- Ca2HfGeRu2Pt4 (space group Fmmm): ML-r²SCAN DOS(EF) 0.487 per eV per atom
- Pd4RhPt (space group P4/mmm): ML-r²SCAN DOS(EF) 1.24 per eV per atom
- Nb9Ga6C10N7 (space group Pm): ML-r²SCAN DOS(EF) 0.136 per eV per atom
- Cr3Ru (space group Immm): ML-r²SCAN DOS(EF) 0.81 per eV per atom
- TiNb3Sn2B2 (space group P3m1): ML-r²SCAN DOS(EF) 0.455 per eV per atom
- Ta2W2Al (space group P21/c): ML-r²SCAN DOS(EF) 0.523 per eV per atom
- TaFe4B (space group P6/mmm): ML-r²SCAN DOS(EF) 0.596 per eV per atom
- Hf7Ta7Al11Ru14W4 (space group P6/mmm): ML-r²SCAN DOS(EF) 0.464 per eV per atom